Estimated by a model fitted to DFT

When Fd-3m NdMg2(110) on P4/mmm CuAu(101) is calculated with ML-r2SCAN+rVV10, the work per unit area to separate the interface into two free surfaces is 2.52 J m⁻².